Output of a DFT surrogate.

the ordered Mg0.5Hg0.5S (100) surface (P-4m2, tetragonal) was studied in ML-r2SCAN+rVV10, where its surface formation energy equals 0.54 J m-2.
Within an ML model of the study of adsorption in HSE06+D4 (starting from r2SCAN's structures), the HfMn3Al12 (110) surface (Cmc21, orthorhombic) is found to have a CO adsorption energy (HSE06+D4) of -1.67 eV.
Within ML-PBEsol, the TaVSe4 (100) surface (Cmmm, orthorhombic) is found to have a work function of 5.38 eV.
Within ML-r2SCAN+rVV10, W(110) on a PbO(001) substrate (remark: this method failed a lab check) is found to have a W_sep of 1.06 J m-2.
An interstitial Mg atom (Mg_i) in tellurium (P3121, trigonal) was studied in an ML model of the study of a defect (r2SCAN+rVV10, against HSE06's band edges) (remark: further charges may be stable), where its E_f(defect) at E_F = (E_V + E_C)/2 for the most favorable chemical potentials equals 1.73 eV.
Within ML-HSE06, ordered K0.5Li1.5Te (C2/m, monoclinic) is found to have a predicted E_g of 3.29 eV.
SrGa (Cmcm, orthorhombic) was studied in ML-r2SCAN, where its bulk modulus B equals 31.9 GPa.
A pair of Fe_Ta and Ta_Fe antisite defects in FeTaSe3 (P21/m, monoclinic) (charge: 0) was studied in ML-r2SCAN+rVV10, where its formation energy of a pair of neighbouring anti-site defects equals 1.74 eV.
Within ML-HSE06, K2RaSnTe4 (R32, rhombohedral) is found to have a high-frequency dielectric constant of 5.33.
Gd9Bi5O5 (P4/n) was studied in ML-r2SCAN, where its shear modulus of elasticity equals 38.2 GPa.
Within ML-r2SCAN, the CsCoH3 (211) surface (Pm-3m, cubic) is found to have an E_ads(H) from r2SCAN of -0.17 eV.
Within ML-r2SCAN, an amorphous SiO2–HfO2 dielectric stack incorporating a layer of Ga–In–O with cation fractions of 75% Ga and 25% In (remark: a learned potential made the glass; this method failed a lab check; the HfO2 is largely crystalline) is found to have a threshold voltage shift of 0.047 V.
the SbGeSe (010) surface (Pbca, orthorhombic) was studied in an ML model of the study of adsorption in HSE06 (starting from r2SCAN's structures), where its S adsorption energy (HSE06) equals 0.56 eV.
a film of bcc Li(110) on zinc-blende AlSb(110) was studied in ML-r2SCAN+rVV10 with HSE06 band edges (remark: this method failed a lab check), where its Φ_Bn equals 0.71 eV.
the Mn(TeCN)2 (001) surface (C2/m, monoclinic) was studied in ML-r2SCAN+rVV10, where its ionization energy equals 5.17 eV.
Within ML-r2SCAN+rVV10, NaV3BiP3S14 (P-1, triclinic) (T = 300 K) is found to have a lattice thermal conductivity κ_pure of isotopically pure material of 0.94 W/(m·K).